Estimates, from a fitted model

Columns: ML-estimated static permittivity; ML-estimated Debye temperature [K]
Lu0.98Fe0.8Bi0.2O3 is 31.9 410
Ba2Sr2Sb2O is 22.9 210
CaZr(GeO3)3 is 10.7 460
Ba2B0.2In0.8SbNd0.036O6.054 is 17.4 450
HgBi2Te3.2S0.8 is 111 140
HfSnO4 is 15.7 500
Cs2Sr3(P2O7)2 is 7.7 320
ZrTaBiS6 is 53 230